Estimated by a model fitted to DFT

{"compound": "film of cubic HfO2 (111) on monoclinic LaNbO4 (110)", "method": "ML-estimated r2SCAN+rVV10", "work per unit area to separate the interface into two free surfaces [J/m^2]": 1.28}
{"compound": "film of bcc K (110) on rhombohedral B6As (10-11)", "method": "ML-estimated r2SCAN+rVV10", "remark": "this method failed a lab check: work of separation", "work per unit area to separate the interface into two free surfaces [J/m^2]": 1.28}
{"compound": "film of L10 NbIr (110) on orthorhombic YGe3 (021)", "method": "ML-estimated r2SCAN+rVV10", "work per unit area to separate the interface into two free surfaces [J/m^2]": 3.6}
{"compound": "film of tetragonal Ta2Si (112) on α-Ga (100)", "method": "ML-estimated r2SCAN+rVV10", "work per unit area to separate the interface into two free surfaces [J/m^2]": 3.12}
{"compound": "film of orthorhombic V3B4 (001) on hexagonal InN (10-10)", "method": "ML-estimated r2SCAN+rVV10", "remark": "this method failed a lab check: work of separation", "work per unit area to separate the interface into two free surfaces [J/m^2]": 3.16}
{"compound": "film of fcc Pt (110) on TaN (10-10) (P-62m)", "method": "ML-estimated r2SCAN+rVV10", "work per unit area to separate the interface into two free surfaces [J/m^2]": 4.78}
{"compound": "R-3 In6WO12(0001) on P-3m1 BaMg2Sb2(0001)", "method": "ML-estimated r2SCAN+rVV10", "work per unit area to separate the interface into two free surfaces [J/m^2]": 1}
{"compound": "film of cubic CoSi2 (110) on anti-ThCr2Si2-type Gd2BiO2 (001)", "method": "ML-estimated r2SCAN+rVV10", "work per unit area to separate the interface into two free surfaces [J/m^2]": 2.57}
{"compound": "Fm-3m TaC(100) on Fm-3m Cu(111)", "method": "ML-estimated r2SCAN+rVV10", "work per unit area to separate the interface into two free surfaces [J/m^2]": 2.4}
{"compound": "film of A15 Nb3Te (100) on tetragonal CoPt (001)", "method": "ML-estimated r2SCAN+rVV10", "work per unit area to separate the interface into two free surfaces [J/m^2]": 4.27}
{"compound": "film of cubic Mo3Ga (100) on cubic FeSi (100)", "method": "ML-estimated r2SCAN+rVV10", "remark": "this method failed a lab check: work of separation", "work per unit area to separate the interface into two free surfaces [J/m^2]": 4.28}
{"compound": "film of 1T-PtTe2 (0001) on B2 PrMg (110)", "method": "ML-estimated r2SCAN+rVV10", "work per unit area to separate the interface into two free surfaces [J/m^2]": 1.57}